Surrogate-model predictions

{"compound": "monoclinic HfO₂", "space_group": "P2₁/c", "system": "Ca_Hf-Mnᵢ pair", "method": "surrogate DFT-HSE06", "remark": "shallow levels aren't counted", "E(3+/2+) - E_VBM [eV]": 0.86}
{"compound": "beta-SiC", "system": "Au_C-S_C pair", "method": "ML-DFT-HSE06", "remark": "shallow levels aren't counted", "E(3+/2+) - E_VBM [eV]": 0.1}